Rough figures, taken from calculations and perturbed at random

At the approximate HSE06 level, the Sc-on-Hf substitution paired with Al at a site normally held by Hf at nearest-neighbour distance in HfZrO4 (space group Pc) (an ordered alloy) shows a binding energy evaluated at the conduction band's bottom of -0.23 eV.
At the approximate HSE06 level, a complex of a N atom occupying a C site and Si in place of one C atom in diamond shows a binding energy (attraction positive) for N_C(-1) + Si_C(0) → N_C–Si_C(-1) of 1.5 eV.
At the approximate HSE06 level, a nearest-neighbor pair of an O_i interstitial and Al on the Si site in beta-Si3N4 (space group P63/m) shows a defect-pair binding energy for Al_Si(0) + O_i(+1) → Al_Si–O_i(+1) of -0.04 eV.
According to approximate HSE06, the first-neighbour pair formed by one B atom in place of a host Si atom and the Si monovacancy in zinc-blende SiGe (an ordered alloy) (remark: B_Si–v_Si(-3) can rearrange into a lower defect; B_Si–v_Si can rearrange into a lower defect; B_Si(-1) can rearrange into a lower defect) has an equilibrium binding energy at the conduction band's bottom of -0.31 eV.
At the approximate HSE06 level, a Si atom occupying an Al site beside a C_N substitution in wurtzite AlN shows an energy gain upon C_N(0) + Si_Al(+1) → C_N–Si_Al(+1) of 0.59 eV.
According to approximate HSE06, Ba on Hf's site next to La on Hf's site in monoclinic HfO2 (space group P21/c) (remark: the host may rearrange around Ba_Hf–La_Hf(0); the host may rearrange around Ba_Hf(0)) has a neutral-state association energy of 0.88 eV.
At the approximate HSE06 level, a vacant Ga site adjacent to the In_Ga substitutional defect in β-Ga2O3 (remark: In_Ga–v_Ga(+1) can rearrange into a lower defect; In_Ga–v_Ga can rearrange into a lower defect; the host may rearrange around In_Ga–v_Ga(+1); v_Ga(+2) can rearrange into a lower defect; the host may rearrange around v_Ga(+2); v_Ga can rearrange into a lower defect) shows a binding energy (positive if they attract) (Fermi level at the host's own trapped hole's level) of -1.27 eV.
According to approximate HSE06, N substituting for O paired with Zn in place of one Sn atom in rutile SnO2 (remark: N_O–Zn_Sn(+5) may not be converged; N_O(+5) can rearrange into a lower defect; N_O(+5) may not be converged; the host may rearrange around N_O(+5); the host may rearrange around Zn_Sn(+2)) has a Fermi-level-dependent binding energy at the valence band's top of 4.71 eV.
According to approximate HSE06, a complex of C on the O sublattice and the C-on-Al substitution at nearest-neighbour separation in alpha-Al2O3 (space group R-3c) (remark: C_Al–C_O(+5) may not be converged; the host may rearrange around C_Al–C_O(+5); C_O(+4) may not be converged; a level of C_Al–C_O may be missing) has a binding energy (positive if they attract) (C_Al(+1) + C_O(+4) → C_Al–C_O(+5)) of 3.12 eV.
According to approximate HSE06, the F_O-V_Sc complex in cubic Sc2O3 (space group Ia-3) (remark: the host may rearrange around F_O–v_Sc(+2); the host may rearrange around v_Sc(+1)) has a complex binding energy, F_O(+1) + v_Sc(+1) → F_O–v_Sc(+2) of 0.82 eV.
At the approximate HSE06 level, the Nb_Zr-V_O complex in monoclinic ZrO2 shows a complex binding energy, Nb_Zr(+1) + v_O(+2) → Nb_Zr–v_O(+3) of 0.1 eV.
According to approximate HSE06, the O_S-V_W pair in bulk 2H-WS2 (remark: O_S–v_W(-3) may not be converged; v_W(-3) may not be converged) has a binding energy with the Fermi level at the conduction band's bottom of 0.36 eV.
According to approximate HSE06, the Ca_La-N_O complex in rhombohedral perovskite LaAlO3 has a defect-pair binding energy for Ca_La(-1) + N_O(+3) → Ca_La–N_O(+2) of 0.87 eV.
At the approximate HSE06 level, O substituting for As next to Si replacing an As atom in zinc-blende GaAs (space group F-43m) (remark: the host may rearrange around O_As–Si_As(-2); the host may rearrange around O_As(-1)) shows a binding energy of the pair in charge state -2 of 0.22 eV.
According to approximate HSE06, P on Si's site next to Sn on Si's site in quartz (SiO2) (space group P3221) has a charge-conserving binding energy for P_Si(+1) + Sn_Si(-1) → P_Si–Sn_Si(0) of 2.03 eV.
According to approximate HSE06, substitutional C on the B sublattice paired with a H atom at an interstitial site in c-BN has a binding energy for E_F pinned at mid-gap of 0.94 eV.
At the approximate HSE06 level, substitutional Mo on the In site and substitutional Sn on the In site on neighbouring sites in bixbyite In2O3 (space group Ia-3) shows an energy gain upon Mo_In(+2) + Sn_In(+1) → Mo_In–Sn_In(+3) of -0.42 eV.
At the approximate HSE06 level, K at a site normally held by Sn directly beside the In-on-Sn substitution in alpha-SnO shows a binding energy with pair and constituents neutral of 0.11 eV.
At the approximate HSE06 level, Li on Zn's site next to Li on Zn's site in InGaZnO4 (space group P2/m) (an ordered alloy) shows a binding energy (positive if they attract) (Li_Zn(-1) + Li_Zn(-1) → Li_Zn–Li_Zn(-2)) of -0.6 eV.
According to approximate HSE06, the nearest-neighbour pair of a vacancy on the O sublattice and F at a site normally held by O in orthorhombic Si2N2O has a binding energy of the -2 complex of -0.61 eV.
At the approximate HSE06 level, one Al atom in place of a host Zn atom and the Al-on-Zn substitution on neighbouring sites in wurtzite ZnO (space group P63mc) shows a neutral complex dissociation energy of -0.51 eV.
At the approximate HSE06 level, a B_Si substitution paired with a N_Si substitution in silicon shows a binding energy associated with B_Si(-1) + N_Si(0) → B_Si–N_Si(-1) of -0.13 eV.
At the approximate HSE06 level, a defect pair of aluminum substituting for silicon and vanadium substituting for silicon in 4H-silicon carbide (space group P6_3mc) shows an association energy (> 0 is attractive) for Al_Si[−1] + vanadium_Si[−1] -> (Al_Si-vanadium_Si)[−2] of -0.42 eV.
At the approximate HSE06 level, a complex of Sn at a Ga site and an extra, interstitial H atom in wurtzite GaN shows an energy lowering upon pairing, Sn_Ga(+1) + H_i(+1) → Sn_Ga–H_i(+2) of -0.55 eV.